Properties predicted by machine learning for known or invented materials:

ML-r2SCAN+rVV10 gives a neutral vacancy on the selenium sublattice (V_Se) in FrLaZnSe3 [Cmcm] (under selenium-rich conditions) a formation enthalpy of 3.48 eV.
ML-r2SCAN meta-GGA predicts that a neutral vacancy on the oxygen sublattice (V_O) in Cu3Sc2AlO6 [C2/m] (under oxygen-rich conditions) has a formation enthalpy of 5.45 eV.
ML-r2SCAN meta-GGA predicts that a neutral vacancy on the rhodium sublattice (V_Rh) in Er3HfRh4 [C2] (under rhodium-rich conditions) has a formation enthalpy of 1.92 eV.
ML-r2SCAN meta-GGA gives a neutral vacancy on the nitrogen sublattice (V_N) in ε-Ni3N (under nitrogen-rich conditions) a formation enthalpy of 0.59 eV.
ML-r2SCAN meta-GGA predicts that a neutral vacancy on the sulfur sublattice (V_S) in SrCu2ScS4 [P2/m] (under sulfur-rich conditions) has a formation enthalpy of 1.41 eV.
ML-r2SCAN meta-GGA gives a neutral vacancy on the oxygen sublattice (V_O) in Rb2BaTa2O7 [Pccn] (under oxygen-rich conditions) a formation enthalpy of 5.69 eV.
ML-r2SCAN meta-GGA predicts that a neutral Ag vacancy in BaAg2Al [R-3m] (Ag-rich) has a formation enthalpy of 0.87 eV.
ML-r2SCAN meta-GGA gives a neutral vacancy on the chromium sublattice (V_Cr) in Cr2O [P-3m1] (under chromium-rich conditions) a formation enthalpy of 0.55 eV.
ML-r2SCAN meta-GGA predicts that a neutral vacancy on the oxygen sublattice (V_O) in ZnGeO3 [R-3] (under oxygen-rich conditions) has a formation enthalpy of 4.80 eV.
ML-r2SCAN+rVV10 gives a neutral vacancy on the sulfur sublattice (V_S) in Rb2PbS3 [C2/m] (under sulfur-rich conditions) a formation enthalpy of 0.69 eV.
ML-r2SCAN meta-GGA gives a neutral vacancy on the magnesium sublattice (V_Mg) in ThMgSbN [P4/nmm] (under magnesium-rich conditions) a formation enthalpy of 2.11 eV.
ML-r2SCAN+U gives a neutral vacancy on the barium sublattice (V_Ba) in Ba2LaFe3O8 [P4/mmm] (under barium-rich conditions) a formation enthalpy of 7.26 eV.
ML-r2SCAN meta-GGA gives a neutral vacancy on the yttrium sublattice (V_Y) in Y3BiO6 [R-3] (under yttrium-rich conditions) a formation enthalpy of 9.08 eV.
ML-HSE06 hybrid DFT gives a neutral vacancy on the sulfur sublattice (V_S) in wurtzite-stannite Ag2ZnSiS4 (under sulfur-rich conditions) a formation enthalpy of 2.38 eV.
ML-r2SCAN meta-GGA predicts that a neutral Li vacancy in Li3BP2O8 [P-1] (Li-rich) has a formation enthalpy of 6.22 eV.
ML-r2SCAN meta-GGA gives a neutral vacancy on the scandium sublattice (V_Sc) in Ga7ScAs8 [F-43m] (under scandium-rich conditions) a formation enthalpy of 4.73 eV.
ML-r2SCAN meta-GGA gives a neutral vacancy on the nickel sublattice (V_Ni) in Ni2HfAl [Fm-3m] (under nickel-rich conditions) a formation enthalpy of 0.88 eV.
ML-r2SCAN meta-GGA gives a neutral Si vacancy in ScSiAs [Pnma] (Si-rich) a formation enthalpy of 0.69 eV.
ML-r2SCAN meta-GGA gives a neutral vacancy on the oxygen sublattice (V_O) in La2Ti4O11 [P6_3/m] (under oxygen-rich conditions) a formation enthalpy of 5.23 eV.
ML-r2SCAN meta-GGA gives a neutral vacancy on the titanium sublattice (V_Ti) in TiC [P-6m2] (under titanium-rich conditions) a formation enthalpy of 6.26 eV.
ML-r2SCAN meta-GGA predicts that a neutral vacancy on the copper sublattice (V_Cu) in Y3Zn5Cu5Ge3 [P-1] (under copper-rich conditions) has a formation enthalpy of 0.70 eV.
ML-r2SCAN meta-GGA predicts that a neutral O vacancy in Sr7Pr6PdO18 [Pnma] (O-rich) has a formation enthalpy of 2.68 eV.
ML-r2SCAN meta-GGA gives a neutral vacancy on the oxygen sublattice (V_O) in Be4Ir3O10 [Cmce] (under oxygen-rich conditions) a formation enthalpy of 3.72 eV.
ML-r2SCAN meta-GGA predicts that a neutral O vacancy in NaPb2IO6 [Pa-3] (O-rich) has a formation enthalpy of 1.74 eV.
ML-r2SCAN meta-GGA gives a neutral vacancy on the tellurium sublattice (V_Te) in MgTaIn5Te9Se [P3m1] (under tellurium-rich conditions) a formation enthalpy of 1.71 eV.
ML-r2SCAN+rVV10 gives a neutral Te vacancy in LaY2Bi3Te9 [C2/m] (Te-rich) a formation enthalpy of 1.97 eV.
ML-r2SCAN meta-GGA gives a neutral vacancy on the germanium sublattice (V_Ge) in GeIr3 [Pm-3m] (under germanium-rich conditions) a formation enthalpy of 2.04 eV.
ML-r2SCAN meta-GGA gives a neutral vacancy on the oxygen sublattice (V_O) in C5H5AgN2O2 [P2_1/c] (under oxygen-rich conditions) a formation enthalpy of 2.40 eV.
ML-r2SCAN meta-GGA gives a neutral vacancy on the hafnium sublattice (V_Hf) in HfN [Fm-3m] (under hafnium-rich conditions) a formation enthalpy of 1.60 eV.
ML-r2SCAN meta-GGA predicts that a neutral Pd vacancy in Fe3PdB3 [Cmcm] (Pd-rich) has a formation enthalpy of 1.53 eV.
ML-r2SCAN meta-GGA gives a neutral vacancy on the silver sublattice (V_Ag) in K2Ag [P2_1/m] (under silver-rich conditions) a formation enthalpy of 0.12 eV.
ML-r2SCAN meta-GGA predicts that a neutral vacancy on the barium sublattice (V_Ba) in Ba3SrZn8Ag10 [C2/m] (under barium-rich conditions) has a formation enthalpy of 2.48 eV.